Estimates, from a fitted model

Columns: ML-estimated phononic thermal conductivity [W m⁻¹ K⁻¹]; ML-estimated highest optical mode frequency [cm^-1]; ML-estimated energy of formation [eV/atom]
GdS3 3.50, 479, -1.55
Pr0.81Sm0.09Fe4Sb12 1.20, 254, -0.22
Pr5In2Sb6 (praseodymium indium antimonide) 2.17, 168, -1.03
YFe1.97Ni0.03Si2 (yttrium iron nickel silicide) (I4/mmm, #139) 10.0, 419, -0.62